ML estimates for known or invented materials (not first-principles results):

ordered BeGa0.5Al0.5 [C2/m, No. 12] | ML-r2SCAN | E_f 0.1 eV/atom